Estimates, from a fitted model

For each compound: ML-estimated band gap [eV]; ML-estimated thermal conductivity κ [W/m·K]
MgCr<sub>2</sub>Ag<sub>2</sub>GeS<sub>6</sub> | 1.6 0.66
tristrontium dinitride (Sr<sub>3</sub>N<sub>2</sub>) | 1.0 2.4
Cu0.65Ga0.615Ge0.375S1.92O0.08 | 2.3 1.7
Sn<sub>2</sub>SbO<sub>1.6</sub>Se<sub>0.4</sub>I<sub>3</sub> | 1.6 0.57
S<sub>0.02</sub>Te<sub>0.98</sub> (space group #152) | 0.37 1.7
Pb5O2I6 | 2.3 0.39
W<sub>2</sub>SeS<sub>0.1</sub>O<sub>2.9</sub> | 1.5 13
GaFe(SbO<sub>3</sub>)<sub>2</sub> (space group #161) | 2.1 2.5
Be<sub>3</sub>Bi<sub>2</sub> | 0.22 7.1
Si0.92N0.08C | 2.9 110
DyZn<sub>4</sub>Cu<sub>3</sub>O<sub>12</sub> | 1.1 3.6
RbNBaO<sub>4</sub> | 4.7 1.2
TlFeSe | 0.57 1.8
Tl<sub>2</sub>Ba<sub>3</sub>Se<sub>4</sub> | 2.2 0.8
Rb2ZnBi2Se5 | 1.3 0.44
Ti<sub>0.8202</sub>Sn<sub>0.1447</sub>P<sub>0.068</sub>O<sub>1.967</sub> (space group #141) | 3.0 2.7